A fitted model's guesses for known or invented materials:

With ML-r2SCAN+U and HSE06, we obtain for RbSr₂Mn₂Si₄O₁₄ (space group C2, No. 5) a refractive index of 1.80.
With ML-r2SCAN meta-GGA, we obtain for PdGaAl (space group F-43m, No. 216) an absorption of a small sphere in water (400 to 700 nm) of 33.2 μm²/μm³.